Neural-network predictions (not simulated directly)

Q: What does ML-DFT-r2SCAN give for a (100) slab of Ta2AuTi2 (P4/mbm)?
A: The workfunction is 3.85 eV.